Fm-3m Li2O(111) on P63mc AlN(10-10) by ML-r2SCAN+rVV10 with HSE06 band edges => band offset VBM(Li2O) − VBM(AlN) -0.76 eV
LaYO3(001)/Bi2O2Se(101) interface by ML-r2SCAN+rVV10 with HSE06 band edges => band offset VBM(LaYO3) − VBM(Bi2O2Se) -1.36 eV